Values estimated by a neural network:

## a-Ge₁₂Te₅₈Se₃₀
ML-r2SCAN+rVV10 results
remark: a learned potential made the glass
formation energy: 0.0 eV/atom

## a-Hf₀.₇₄Zr₀.₂₆O₀.₅₈N₀.₉₄₇
ML-r2SCAN+rVV10 results
remark: a learned potential made the glass
formation energy: -2.5 eV/atom

## a-Si₁₂C₇₉H₉ (at.%, 2.803 g/cc)
ML-r2SCAN+rVV10 results
remark: a learned potential made the glass
formation energy: 0.5 eV/atom

## a-Ge₃₁Si₅₉Sb₁₀
ML-r2SCAN+rVV10 results
remark: a learned potential made the glass
formation energy: 0.2 eV/atom

## Ti₇₉Si₁₄C₇ amorphous alloy (1.987 g/cc)
ML-r2SCAN+rVV10 results
remark: a learned potential made the glass
formation energy: -0.2 eV/atom

## amorphous Al84Sc16 oxynitride with 50% N
ML-r2SCAN+rVV10 results
remark: a learned potential made the glass
formation energy: -2.3 eV/atom

## a-In₂₁Te₆₅Se₁₄
ML-r2SCAN+rVV10 results
remark: a learned potential made the glass
formation energy: -0.2 eV/atom

## amorphous W43Ta36Nb21 oxide
ML-r2SCAN+rVV10 results
remark: a learned potential made the glass
formation energy: -2.6 eV/atom

## a-Zn₉Se₉₁
ML-r2SCAN+rVV10 results
remark: a learned potential made the glass
formation energy: 0.0 eV/atom

## amorphous 33.3B₂O₃·37.3SiO₂·29.3ZrO₂
ML-r2SCAN+rVV10 results
remark: a learned potential made the glass
formation energy: -2.9 eV/atom

## amorphous 37.1SiO₂·17.9Al₂O₃·30.5ZrO₂·14.6Ta₂O₅
ML-r2SCAN+rVV10 results
remark: a learned potential made the glass
formation energy: -3.2 eV/atom

## Fe₈₀Ta₁₂Ni₈ amorphous alloy
ML-DFT-r2SCAN results
remark: a learned potential made the glass
formation energy: 0.1 eV/atom

## amorphous W39Si21Al14Ir26
ML-DFT-r2SCAN results
remark: a learned potential made the glass
formation energy: -0.1 eV/atom

## a-Ge₅₃Se₁₈S₂₉
ML-r2SCAN+rVV10 results
remark: a learned potential made the glass
formation energy: -0.1 eV/atom

## a-Fe₇₁B₇N₂₂
ML-DFT-r2SCAN results
remark: a learned potential made the glass
formation energy: 0.0 eV/atom

## amorphous Al53C24B23 at 2.555 g/cm³
ML-r2SCAN+rVV10 results
remark: a learned potential made the glass
formation energy: 0.2 eV/atom

## amorphous 91.9WO₃·8.1Y₂O₃
ML-r2SCAN+rVV10 results
remark: a learned potential made the glass
formation energy: -2.4 eV/atom

## a-Si₃₂As₂₅Se₄₃
ML-r2SCAN+rVV10 results
remark: a learned potential made the glass
formation energy: -0.2 eV/atom

## amorphous 41.9Ga₂O₃·38.7TiO₂·19.4In₂O₃
ML-r2SCAN+rVV10 results
remark: a learned potential made the glass
formation energy: -2.3 eV/atom

## a-Si₇Te₆₃Se₃₀
ML-r2SCAN+rVV10 results
remark: a learned potential made the glass
formation energy: 0.0 eV/atom

## amorphous Co61Fe28B11
ML-DFT-r2SCAN results
remark: a learned potential made the glass
formation energy: 0.0 eV/atom

## amorphous 85.9GeO₂·8.7Nb₂O₅·5.4TeO₂
ML-r2SCAN+rVV10 results
remark: a learned potential made the glass
formation energy: -1.9 eV/atom

## a-Ga₃₁Ge₂₂Te₂₂Se₂₅
ML-r2SCAN+rVV10 results
remark: a learned potential made the glass
formation energy: -0.3 eV/atom

## a-Zr₇₃Hf₂₂N₅
ML-DFT-r2SCAN results
remark: a learned potential made the glass
formation energy: -0.1 eV/atom

## amorphous B30N23Si29H18 at 2.419 g/cm³
ML-r2SCAN+rVV10 results
remark: a learned potential made the glass
formation energy: -0.3 eV/atom

## amorphous Hf50B44Si6 oxide
ML-r2SCAN+rVV10 results
remark: a learned potential made the glass
formation energy: -3.2 eV/atom

## amorphous Ga47Ge27Al26 oxide
ML-r2SCAN+rVV10 results
remark: a learned potential made the glass
formation energy: -2.2 eV/atom

## amorphous 62.7In₂O₃·19.1Ga₂O₃·18.2WO₃
ML-r2SCAN+rVV10 results
remark: a learned potential made the glass
formation energy: -1.9 eV/atom

## amorphous 37.9Al₂O₃·37.2SiO₂·24.8TiO₂
ML-r2SCAN+rVV10 results
remark: a learned potential made the glass
formation energy: -3.1 eV/atom

## a-B₀.₆₃Si₀.₂₇Sc₀.₁O₁.₃₁₄N₀.₂₁₄
ML-r2SCAN+rVV10 results
remark: a learned potential made the glass
formation energy: -2.5 eV/atom

## a-Ga₂₇Ge₂₇Te₂₂Se₂₄
ML-r2SCAN+rVV10 results
remark: a learned potential made the glass
formation energy: -0.2 eV/atom

## amorphous Si51Al49 oxynitride with 78% N
ML-r2SCAN+rVV10 results
remark: a learned potential made the glass
formation energy: -1.6 eV/atom